Throughout this document, values are a machine-learned model's estimates of what the named functional would produce, not calculations or measurements. Some random noise has been added.

Estimated work of separation (relaxed, with the impurity staying on whichever surface gives the lower energy) for Ce(001) on Ta2C(01-12) with 6.2 S atoms per square nanometre trapped beneath the film (remark: this method has passed no lab check, and failed one on pairs that react) (surrogate r2SCAN+rVV10): about 2.4 J m-2.
The segregation energy (negative when the best interface site is more stable than a site inside the semiconductor) for the Nb3Ge (A15)/Si(100) interface with the W interstitial (remark: an idealized interface), according to surrogate r2SCAN meta-GGA, is about -2.71 eV.
The surrogate r2SCAN+rVV10 functional places the relaxed interfacial work of separation for the In(101)/MoC(10-11) interface after the addition of 5.5e14 atoms/cm² of S (remark: this method has passed no lab check, and failed one on pairs that react) at 1.4 J m-2.
The relaxed work of separation (impurity left on the energetically preferred surface) for the Cu(111)/N-terminated tungsten carbide-structured TaN(10-12) interface after the addition of 13.6 atoms of Cr per square nanometre (remark: this method has passed no lab check, and failed one on pairs that react), according to surrogate r2SCAN+rVV10, is about 3.6 J m-2.
Here the relaxed work of separation for the W(110)/MoN(10-11) interface after the addition of C at an areal density of 7.0 nm^-2 (remark: this method has passed no lab check, and failed one on pairs that react) is given by surrogate r2SCAN+rVV10 as 3.5 J m-2.
